Caption: Zn4MnSe5 unit cell. ML-estimated atomic volume Ω: 23.0 Å³.

Caption: Y2BiVO7 unit cell. ML-estimated atomic volume Ω: 14.38 Å³.

Caption: FeRbGeS4 unit cell. ML-estimated atomic volume Ω: 25.5 Å³.

Caption: Cu2MnSiC6Se5N6 unit cell. ML-estimated atomic volume Ω: 22.0 Å³.

Caption: La5Ti2NaS5O7 unit cell. ML-estimated atomic volume Ω: 17.98 Å³.

Caption: PrInFe2 unit cell. ML-estimated atomic volume Ω: 19.69 Å³.

Caption: V2EuRbNa2O8 unit cell. ML-estimated atomic volume Ω: 15.11 Å³.